formula & symmetry & theory & result \\
\hline
Y4ZnAl3 & P4/mmm & ML-r2SCAN meta-GGA & universal anisotropy index 2.29 \\
Hf$_{7}$V$_{7}$Po$_{7}$Se$_{10}$ & Pc & ML-r2SCAN meta-GGA & resistivity times mean free path 110 ×10⁻¹⁶ Ω m² \\
AuBr & P3$_{2}$21 & ML-HSE06+D3 & net magnetic moment 0.000 μB/atom \\
P4/mmm K2PtCl4(001) on R-3c AlF3(01-12), fit 3 & - & ML-r2SCAN+rVV10 & shortest distance across 2.77 Å \\